Properties predicted by machine learning for real and hypothetical materials

Cu<sub>3</sub>PSe<sub>4</sub> (I-42m), nitrogen incorporated on the selenium sublattice by ML-r²SCAN with HSE06 band edges (remark: further charges may be stable) -> acceptor level (0/-) above E<sub>v</sub> 0.01 eV
As (P3121), As vacancy by ML-HSE06 (remark: further charges may be stable) -> acceptor level (0/-) above E<sub>v</sub> 0.39 eV
Cu<sub>2</sub>InBSe<sub>4</sub> (I-4), cobalt incorporated on the indium sublattice by ML-r²SCAN with HSE06 band edges (remark: further charges may be stable) -> acceptor level (0/-) above E<sub>v</sub> 0.48 eV
Ag<sub>2</sub>GeTe<sub>2</sub>S (Cmc2<sub>1</sub>), silver vacancy by ML-r²SCAN+rVV10 with HSE06 band edges (remark: further charges may be stable) -> acceptor level (0/-) above E<sub>v</sub> 0.06 eV
Lu2Se2S (Immm), Cr on Lu's site by ML-r²SCAN with HSE06 band edges (remark: further charges may be stable) -> acceptor level (0/-) above E<sub>v</sub> 1.25 eV
Ga<sub>4</sub>ZrO<sub>8</sub> (C2/m), gallium on the zirconium site by ML-r²SCAN with HSE06 band edges (remark: further charges may be stable) -> acceptor level (0/-) above E<sub>v</sub> 1.38 eV
RaYF<sub>5</sub> (C2/c), vanadium incorporated on the yttrium sublattice by ML-DD-RSH-CAM (remark: further charges may be stable) -> acceptor level (0/-) above E<sub>v</sub> 7.68 eV
Mg<sub>2</sub>Cd<sub>2</sub>Te<sub>3</sub>Se (Pm-3m), tellurium on the cadmium site by ML-r²SCAN with HSE06 band edges (remark: further charges may be stable) -> acceptor level (0/-) above E<sub>v</sub> 0.94 eV
CuZn<sub>3</sub>InS<sub>5</sub> (P1), lithium incorporated on the zinc sublattice by ML-r²SCAN with HSE06 band edges (remark: further charges may be stable) -> acceptor level (0/-) above E<sub>v</sub> 0.17 eV
RbZn<sub>2</sub>(HAsO<sub>4</sub>)(AsO<sub>4</sub>) (P-1), lithium incorporated on the zinc sublattice by ML-DD-RSH-CAM (remark: further charges may be stable) -> acceptor level (0/-) above E<sub>v</sub> 3.27 eV
Ge5Si11 (P1), Sb on Ge's site by ML-HSE06 (remark: further charges may be stable) -> acceptor level (0/-) above E<sub>v</sub> 1.33 eV
Ba<sub>2</sub>Er<sub>2</sub>O<sub>5</sub> (C2/m), barium on the erbium site by ML-r²SCAN with HSE06 band edges (remark: further charges may be stable; 4f levels left out) -> acceptor level (0/-) above E<sub>v</sub> 1.24 eV
Sr<sub>2</sub>CaP<sub>2</sub> (Ibam), oxygen incorporated on the phosphorus sublattice by ML-HSE06 (remark: further charges may be stable) -> acceptor level (0/-) above E<sub>v</sub> 1.66 eV
Ba<sub>3</sub>Sr<sub>3</sub>Sb<sub>2</sub>N<sub>2</sub> (P6<sub>3</sub>/mmc), lithium incorporated on the strontium sublattice by ML-r²SCAN+rVV10 with HSE06 band edges (remark: further charges may be stable) -> acceptor level (0/-) above E<sub>v</sub> 0.00 eV
β-BaZrF<sub>6</sub>, sodium incorporated on the barium sublattice by ML-HSE06 (remark: further charges may be stable) -> acceptor level (0/-) above E<sub>v</sub> 1.32 eV
MgS (Fm-3m), cobalt incorporated on the magnesium sublattice by ML-r²SCAN with HSE06 band edges (remark: further charges may be stable) -> acceptor level (0/-) above E<sub>v</sub> 2.81 eV
MgGeO3 (C2/c), Si on Mg's site by ML-r²SCAN with HSE06 band edges (remark: further charges may be stable) -> acceptor level (0/-) above E<sub>v</sub> 4.67 eV
Na2ScIO6 (R3), Na vacancy by ML-HSE06 (remark: further charges may be stable) -> acceptor level (0/-) above E<sub>v</sub> 0.84 eV
In<sub>4</sub>As<sub>3</sub>P (P-43m), carbon incorporated on the phosphorus sublattice by ML-HSE06 (remark: further charges may be stable) -> acceptor level (0/-) above E<sub>v</sub> 0.03 eV
InAlP<sub>2</sub> (P-42c), native phosphorus interstitial by ML-r²SCAN+rVV10 with HSE06 band edges (remark: further charges may be stable) -> acceptor level (0/-) above E<sub>v</sub> 1.33 eV
GaAlN<sub>2</sub> (Pmc2<sub>1</sub>), vanadium incorporated on the gallium sublattice by ML-r²SCAN with HSE06 band edges (remark: further charges may be stable) -> acceptor level (0/-) above E<sub>v</sub> 4.13 eV
K<sub>2</sub>TlGaTe<sub>4</sub> (I-42m), thallium on the gallium site by ML-DD-RSH-CAM (remark: further charges may be stable) -> acceptor level (0/-) above E<sub>v</sub> 1.36 eV
BaHf(BO<sub>3</sub>)<sub>2</sub> (R-3c), ruthenium incorporated on the boron sublattice by ML-HSE06 (remark: further charges may be stable) -> acceptor level (0/-) above E<sub>v</sub> 3.96 eV
AlAsO<sub>4</sub> (P3<sub>1</sub>21), selenium incorporated on the oxygen sublattice by ML-HSE06 (remark: further charges may be stable) -> acceptor level (0/-) above E<sub>v</sub> 5.95 eV
AgBi<sub>3</sub>O<sub>2</sub>(AsO<sub>4</sub>)<sub>2</sub> (P1), native oxygen interstitial by ML-HSE06 (remark: further charges may be stable) -> acceptor level (0/-) above E<sub>v</sub> 0.91 eV
Si (Fd-3m), substitutional gallium by ML-r²SCAN (remark: further charges may be stable) -> acceptor level (0/-) above E<sub>v</sub> 0.06 eV
Gd<sub>3</sub>NSe<sub>3</sub> (Pnma), carbon incorporated on the nitrogen sublattice by ML-r²SCAN with HSE06 band edges (remark: further charges may be stable) -> acceptor level (0/-) above E<sub>v</sub> 1.14 eV
AgMg<sub>2</sub>GaS<sub>4</sub> (I-42m), carbon incorporated on the sulfur sublattice by ML-r²SCAN with HSE06 band edges (remark: further charges may be stable) -> acceptor level (0/-) above E<sub>v</sub> 1.73 eV
ZnGa<sub>2</sub>O<sub>4</sub> (Fd-3m), nitrogen incorporated on the oxygen sublattice by ML-r²SCAN with HSE06 band edges (remark: further charges may be stable) -> acceptor level (0/-) above E<sub>v</sub> 2.14 eV
C<sub>13</sub>H<sub>19</sub>F<sub>2</sub>NO<sub>5</sub> (P-1), fluorine vacancy by ML-r²SCAN with HSE06 band edges (remark: further charges may be stable) -> acceptor level (0/-) above E<sub>v</sub> 3.82 eV
Bi2(SeO3)3 (P21/c), N on O's site by ML-HSE06 (remark: further charges may be stable) -> acceptor level (0/-) above E<sub>v</sub> 1.52 eV
Ag<sub>2</sub>HgSnS<sub>4</sub> (I-4), fluorine incorporated on the sulfur sublattice by ML-HSE06 (remark: further charges may be stable) -> acceptor level (0/-) above E<sub>v</sub> 1.13 eV